Properties predicted by machine learning (not simulated directly):

ML-DFT (r2SCAN) run on amorphous 83HfO₂-17SiO₂ (mol%) (remark: a learned potential made the glass) finished: static dielectric constant ε0 = 15.7